GeSi<sub>6</sub>N<sub>4</sub> in P2<sub>1</sub>, no. 4, nitrogen antisite on the silicon site (N<sub>Si</sub>), Δμ at the growth limit of lowest defect ΔH<sub>f</sub> by ML-r2SCAN with HSE06 band edges (remark: further charges may be stable) -> formation energy with Fermi level in mid gap 5.30 eV
GeS<sub>2</sub> in P-3m1, no. 164, sulfur interstitial (S<sub>i</sub>), Δμ at the growth limit of lowest defect ΔH<sub>f</sub> by ML-r2SCAN+rVV10 with HSE06 band edges (remark: further charges may be stable) -> formation energy with Fermi level in mid gap 1.18 eV
Hg<sub>2</sub>BeTe<sub>3</sub> in Cmc2<sub>1</sub>, no. 36, mercury interstitial (Hg<sub>i</sub>), Δμ at the growth limit of lowest defect ΔH<sub>f</sub> by ML-r2SCAN+rVV10 with HSE06 band edges (remark: further charges may be stable) -> formation energy with Fermi level in mid gap 1.69 eV
Ca3SeO6 in P21/c, Li on Ca's site, in the growth that favours it most by ML-r2SCAN with HSE06 band edges (remark: further charges may be stable) -> formation energy with Fermi level in mid gap 0.26 eV
NaVO<sub>2</sub>F<sub>2</sub> in P2<sub>1</sub>, no. 4, hydrogen interstitial defect (H<sub>i</sub>), Δμ at the growth limit of lowest defect ΔH<sub>f</sub> by ML-r2SCAN with HSE06 band edges (remark: further charges may be stable) -> formation energy with Fermi level in mid gap -0.57 eV
NbFeSb in F-43m, no. 216, germanium substitutional on antimony (Ge<sub>Sb</sub>), Δμ at the growth limit of lowest defect ΔH<sub>f</sub> by ML-r2SCAN with HSE06 band edges (remark: further charges may be stable) -> formation energy with Fermi level in mid gap 0.53 eV
K<sub>8</sub>LaCd<sub>2</sub>As<sub>3</sub>P<sub>3</sub> in P2<sub>1</sub>/c, no. 14, arsenic antisite on the lanthanum site (As<sub>La</sub>), Δμ at the growth limit of lowest defect ΔH<sub>f</sub> by ML-r2SCAN with HSE06 band edges (remark: further charges may be stable) -> formation energy with Fermi level in mid gap 1.39 eV
InAl<sub>2</sub>P<sub>3</sub> in Cc, no. 9, lithium interstitial defect (Li<sub>i</sub>) by an ML model of the study of a defect (r2SCAN, against HSE06's band edges) (remark: further charges may be stable) -> defect's formation energy in mid-gap, under the growth that favours it 0.37 eV
LiAlPbSe<sub>4</sub> in I-4, no. 82, vacancy on the aluminum sublattice (V<sub>Al</sub>), Δμ at the growth limit of lowest defect ΔH<sub>f</sub> by ML-r2SCAN+rVV10 with HSE06 band edges (remark: further charges may be stable) -> formation energy with Fermi level in mid gap 1.69 eV
MgAs<sub>2</sub> in I4<sub>1</sub>22, no. 98, oxygen substitutional on arsenic (O<sub>As</sub>), Δμ at the growth limit of lowest defect ΔH<sub>f</sub> by ML-r2SCAN with HSE06 band edges (remark: further charges may be stable) -> formation energy with Fermi level in mid gap 3.65 eV
ScVO<sub>4</sub> in I4<sub>1</sub>/a, no. 88, nitrogen substitutional on oxygen (N<sub>O</sub>), Δμ at the growth limit of lowest defect ΔH<sub>f</sub> by ML-r2SCAN with HSE06 band edges (remark: further charges may be stable) -> formation energy with Fermi level in mid gap 3.28 eV
Ba3(BO3)2 in Pnnm, interstitial H by an ML model of the study of a defect (r2SCAN, against HSE06's band edges) (remark: further charges may be stable) -> defect's formation energy in mid-gap, under the growth that favours it 1.24 eV
Cr<sub>4</sub>Se<sub>3</sub>S<sub>3</sub> in R3, no. 146, tin substitutional on selenium (Sn<sub>Se</sub>), Δμ at the growth limit of lowest defect ΔH<sub>f</sub> by ML-r2SCAN+rVV10 with HSE06 band edges (remark: further charges may be stable) -> formation energy with Fermi level in mid gap 2.12 eV
AgAs<sub>2</sub> in Pna2<sub>1</sub>, no. 33, carbon substitutional on arsenic (C<sub>As</sub>) by an ML model of the study of a defect (r2SCAN, against HSE06's band edges) (remark: further charges may be stable) -> defect's formation energy in mid-gap, under the growth that favours it 2.75 eV
BaSi(PO4)2 in C2/m, Cs on Ba's site, in the growth that favours it most by ML-r2SCAN with HSE06 band edges (remark: further charges may be stable) -> formation energy with Fermi level in mid gap -0.71 eV
GaTa<sub>3</sub>N<sub>6</sub> in P2<sub>1</sub>/m, no. 11, gallium interstitial (Ga<sub>i</sub>), Δμ at the growth limit of lowest defect ΔH<sub>f</sub> by ML-r2SCAN with HSE06 band edges (remark: further charges may be stable) -> formation energy with Fermi level in mid gap 0.73 eV
Li4Sr2MgSi2N6 in C2/m, Cu on Mg's site, in the growth that favours it most by ML-r2SCAN with HSE06 band edges (remark: further charges may be stable) -> formation energy with Fermi level in mid gap 1.68 eV
AgIn<sub>3</sub>As<sub>2</sub>S<sub>2</sub> in P-4m2, no. 115, oxygen interstitial defect (O<sub>i</sub>) by an ML model of the study of a defect (r2SCAN+rVV10, against HSE06's band edges) (remark: further charges may be stable) -> defect's formation energy in mid-gap, under the growth that favours it 1.79 eV
InSiS in P-3m1, no. 164, silicon interstitial (Si<sub>i</sub>), Δμ at the growth limit of lowest defect ΔH<sub>f</sub> by ML-r2SCAN+rVV10 with HSE06 band edges (remark: further charges may be stable) -> formation energy with Fermi level in mid gap 2.44 eV
K2AuP in Cmcm, S on P's site, in the growth that favours it most by ML-r2SCAN+rVV10 with HSE06 band edges (remark: further charges may be stable) -> formation energy with Fermi level in mid gap 0.83 eV
CdAlAsSe in R3m, no. 160, indium substitutional on cadmium (In<sub>Cd</sub>) by an ML model of the study of a defect (r2SCAN+rVV10, against HSE06's band edges, with one trapped carrier's self-interaction removed) (remark: further charges may be stable) -> defect's formation energy in mid-gap, under the growth that favours it 0.00 eV
Ge<sub>2</sub>P<sub>2</sub>S<sub>6</sub> in Pc, no. 7, bromine substitutional on sulfur (Br<sub>S</sub>), Δμ at the growth limit of lowest defect ΔH<sub>f</sub> by ML-r2SCAN+rVV10 with HSE06 band edges (remark: further charges may be stable) -> formation energy with Fermi level in mid gap 1.39 eV
HgBeS2 in Pna21, La on Hg's site, in the growth that favours it most by ML-r2SCAN with HSE06 band edges (remark: further charges may be stable) -> formation energy with Fermi level in mid gap 1.36 eV
CaGaF<sub>5</sub> in C2/c, no. 15, lanthanum substitutional on calcium (La<sub>Ca</sub>), Δμ at the growth limit of lowest defect ΔH<sub>f</sub> by ML-r2SCAN with HSE06 band edges (remark: further charges may be stable) -> formation energy with Fermi level in mid gap -0.96 eV
GaP in P6<sub>3</sub>mc, no. 186, vacancy on the phosphorus sublattice (V<sub>P</sub>), Δμ at the growth limit of lowest defect ΔH<sub>f</sub> by ML-r2SCAN with HSE06 band edges (remark: further charges may be stable) -> formation energy with Fermi level in mid gap 2.73 eV
SbS<sub>2</sub> in C2/m, no. 12, silicon substitutional on antimony (Si<sub>Sb</sub>) by an ML model of the study of a defect (r2SCAN+rVV10, against HSE06's band edges) (remark: further charges may be stable) -> defect's formation energy in mid-gap, under the growth that favours it 1.55 eV
Ba4AgInSe6 in P21/c, interstitial Ba, in the growth that favours it most by ML-r2SCAN+rVV10 with HSE06 band edges (remark: further charges may be stable) -> formation energy with Fermi level in mid gap 3.41 eV
Mg<sub>2</sub>Sn<sub>2</sub>As<sub>3</sub>P in C2, no. 5, tin antisite on the magnesium site (Sn<sub>Mg</sub>), Δμ at the growth limit of lowest defect ΔH<sub>f</sub> by ML-r2SCAN+rVV10 with HSE06 band edges (remark: further charges may be stable) -> formation energy with Fermi level in mid gap 0.59 eV
Sr<sub>2</sub>PdSe in I4<sub>1</sub>/amd, no. 141, magnesium substitutional on palladium (Mg<sub>Pd</sub>), Δμ at the growth limit of lowest defect ΔH<sub>f</sub> by ML-r2SCAN with HSE06 band edges (remark: further charges may be stable) -> formation energy with Fermi level in mid gap 1.11 eV
ZnSnO3 in R3c, La on Sn's site, in the growth that favours it most by ML-r2SCAN with HSE06 band edges (remark: further charges may be stable) -> formation energy with Fermi level in mid gap 2.86 eV
AgTi2(AsO4)3 in R-3c, interstitial H, in the growth that favours it most by ML-r2SCAN with HSE06 band edges (remark: further charges may be stable) -> formation energy with Fermi level in mid gap 0.42 eV
MgSb<sub>2</sub>F<sub>12</sub> in C2, no. 5, chromium substitutional on magnesium (Cr<sub>Mg</sub>), Δμ at the growth limit of lowest defect ΔH<sub>f</sub> by ML-r2SCAN with HSE06 band edges (remark: further charges may be stable) -> formation energy with Fermi level in mid gap -0.36 eV